| compound | space group | method | bulk modulus [GPa] |
|---|---|---|---|
| ZrSc2MnS6 | No. 146 | ML-r2SCAN meta-GGA | 81 |
| Ag2CuZnP2O8 | No. 44 | ML-r2SCAN meta-GGA | 95 |
| C5NCl5 | No. 7 | ML-r²SCAN+rVV10 | 11 |
| Ir9Ru2Ni | No. 123 | ML-r2SCAN meta-GGA | 354 |
| Mg7S2Ag | No. 139 | ML-r2SCAN meta-GGA | 51 |
| Ti2Cu15Ag3Pt12 | R-3m | ML-r2SCAN meta-GGA | 192 |
| SnPt2CuO7 | No. 2 | ML-r²SCAN+U | 182 |
| Mg5MoCo6 | No. 65 | ML-r2SCAN meta-GGA | 98 |